Output of a DFT surrogate for materials that may not exist:

With ML-HSE06, we obtain for MgH(OH) (P2/c) an estimated band gap of 5.86 eV.

Calculations on Ti2Al2N (P-3m1) with ML-HSE06 yield an estimated band gap of 0.00 eV.

Calculations on BaH3AtO6·H2O (P212121) with ML-HSE06 yield an estimated band gap of 3.92 eV.

Calculations on Ag2SiTe2S (Pcca) with ML-HSEsol yield an estimated band gap of 1.34 eV.

Calculations on K6BeSi2Te (P32) with ML-HSE06 yield an estimated band gap of 1.14 eV.

With ML-HSE06, we obtain for ordered MgTe0.8S0.2 (P3m1) an estimated band gap of 2.48 eV.

Calculations on SrCaCu12Pd (Pnma) with ML-HSE06 yield an estimated band gap of 0.00 eV.

Calculations on IrPdZn4 (C2/m) with ML-HSE06 yield an estimated band gap of 0.00 eV.

Calculations on Cs3LiCuCl5 (Pnma) with ML-HSE06 yield an estimated band gap of 4.33 eV.

Calculations on Mg3Lu4O9 (R3) with ML-HSE06 yield an estimated band gap of 5.24 eV.

With ML-HSE06, we obtain for Rb6In6As13N3F30 (P21/c) an estimated band gap of 2.26 eV.

With ML-HSE06, we obtain for Cu4Ca4CdO9 (Imm2) an estimated band gap of 2.67 eV.

With ML-HSE06, we obtain for Sr3Ga2Ge3 (Cmcm) an estimated band gap of 0.00 eV.

With ML-HSE06, we obtain for Ba3CdCuC2N2 (P63/mmc) an estimated band gap of 0.00 eV.

With ML-HSE06, we obtain for Mg30AgAlO32 (P4/mmm) an estimated band gap of 4.31 eV.

Calculations on In2Ga6PdBr6 (P63/m) with ML-HSE06 yield an estimated band gap of 1.59 eV.

With ML-HSE06, we obtain for CuZn2F8 (P-1) an estimated band gap of 1.15 eV.

With ML-DD-r2SCANH with spin-orbit coupling, we obtain for Mg15BeS16 (Cmm2) an estimated band gap of 5.60 eV.

Calculations on SrAsO3F (P21/c) with ML-GW (G0W0 from r2SCAN) yield an estimated band gap of 7.41 eV.

With ML-HSE06+D3, we obtain for Y2SiI2 (R-3m) an estimated band gap of 0.40 eV.

Calculations on MgBiPb2AuS6 (P21) with ML-HSE06 yield an estimated band gap of 1.54 eV.

Calculations on Ge20H24W2SeN2O7 (P1) with ML-HSE06 yield an estimated band gap of 1.84 eV.

Calculations on Y23Ta7Ge3N32 (P-3m1) with ML-HSE06 yield an estimated band gap of 0.00 eV.

With ML-HSE06, we obtain for RbV4AgMo2F12 (C2/c) an estimated band gap of 2.28 eV.

With ML-HSE06, we obtain for Ba3Ni2O5 (Ama2) an estimated band gap of 2.76 eV.

With ML-HSE06, we obtain for Mg38TeSe31S6 (P-6) an estimated band gap of 3.21 eV.

With ML-HSE06, we obtain for CuIn2O2(AsO4) (C2/c) an estimated band gap of 1.49 eV.

With ML-HSE06, we obtain for LaRhO3 (Cmcm) an estimated band gap of 2.57 eV.

Calculations on VZnAl2 (P4/mmm) with ML-HSE06 yield an estimated band gap of 0.00 eV.

With ML-HSE06, we obtain for ordered Sc0.25Ga0.75N (Cm) an estimated band gap of 3.42 eV.

With ML-HSE06, we obtain for NbV3Fe4Cu2O20 (P21/c) an estimated band gap of 1.18 eV.

With ML-HSE06, we obtain for CoTaWO6 (P42nm) an estimated band gap of 1.74 eV.